| Formula | Symmetry | Functional | Degree of spin polarisation at the Fermi energy [%] |
|---|---|---|---|
| YV₄W | F4̄3m | ML-r2SCAN meta-GGA | -35 |